Formula	Space group	Functional	Result
Ba3ZnTi4O12	Im-3m, cubic	ML-DFT-HSE06	high-frequency dielectric constant 5.47
Li7TaO6	C2	ML-DFT-r2SCAN	high-frequency dielectric constant 3.22
MnGa2F6	C2/c	ML-DFT-HSE06	high-frequency dielectric constant 2.25
NaCoScS3	Cmcm, orthorhombic	ML-HSE06, on the structure from r2SCAN	optical dielectric constant ε∞ calculated with HSE06 5.84
Ca2GeO4	Fddd, orthorhombic	ML-DFT-r2SCAN	high-frequency dielectric constant 3.11
Cu2CdGe3S8	P2, monoclinic	ML-DFT-HSE06	high-frequency dielectric constant 6.20
Rb4YSc3O8	Pm, monoclinic	ML-r2SCAN and HSE06	high-frequency dielectric constant 3.49
CaZnGe2O6	C2/c	ML-DFT-HSE06	high-frequency dielectric constant 3.27
K2BaAc6PbO13	Cmc21, orthorhombic	ML-DFT-r2SCAN	high-frequency dielectric constant 3.79
Ra2Ag(BO3)2	C2/m	ML-DFT-HSE06	high-frequency dielectric constant 4.37
SiC6As2F18Cl4	P21/c, monoclinic	ML-DFT-r2SCAN	ion-clamped dielectric constant (r²SCAN) 2.15
Hf(SO4)2	Pnma, orthorhombic	ML-DFT-r2SCAN	high-frequency dielectric constant 3.02
Rb2S3	Cmc21, orthorhombic	ML-DFT-HSE06	high-frequency dielectric constant 3.49
RbWO3F	P21/m, monoclinic	ML-DFT-r2SCAN	ion-clamped dielectric constant (r²SCAN) 2.91
MgMnSiO4	Imma, orthorhombic	ML-r2SCAN0	high-frequency dielectric constant 3.07
Bi2MgPtSe6	P21/c, monoclinic	ML-DFT-HSE06	high-frequency dielectric constant 13.2
Na3AsP2F18	I-4m2, tetragonal	ML-DFT-HSE06	high-frequency dielectric constant 1.86
CdSnO3	Pnma	ML-HSE06, on the structure from r2SCAN	optical dielectric constant ε∞ calculated with HSE06 4.34
OsSbTe	Fdd2, orthorhombic	ML-DFT-r2SCAN	ion-clamped dielectric constant (r²SCAN) 18.2
KRbTiPbO4	R3m, rhombohedral	ML-r2SCAN and HSE06	high-frequency dielectric constant 3.28
Gd3GaO6	Cmc21	ML-DFT-r2SCAN	high-frequency dielectric constant 4.04
RhInF6	Pmn21	ML-DFT-r2SCAN	ion-clamped dielectric constant (r²SCAN) 2.95
CaAlAsWO4	Pmc21	ML-r2SCANh	high-frequency dielectric constant 5.75
AgAsSeO6	P312, trigonal	ML-DFT-r2SCAN	high-frequency dielectric constant 4.34
CScO3	P63cm, hexagonal	ML-PBE0	high-frequency dielectric constant 3.22
Ga3IrO6	P21/m, monoclinic	ML-DFT-r2SCAN	ion-clamped dielectric constant (r²SCAN) 4.81
Zr6Al3InTe3N10	Pmn21, orthorhombic	ML-DFT-HSE06	high-frequency dielectric constant 7.41
Ba2HfSnO6	P21/c, monoclinic	ML-DFT-r2SCAN	high-frequency dielectric constant 4.19
Ba3SiO	Cmcm, orthorhombic	ML-r2SCAN+U and HSE06	high-frequency dielectric constant 12.0
Na5BO4	Pbca, orthorhombic	ML-r2SCAN0	high-frequency dielectric constant 2.32
CaMgCdSe3	P-1, triclinic	ML-r2SCAN and r2SCAN+rVV10	high-frequency dielectric constant 5.49
Ca9Mg2Ti6CdO24	P1, triclinic	ML-DFT-HSE06	high-frequency dielectric constant 4.31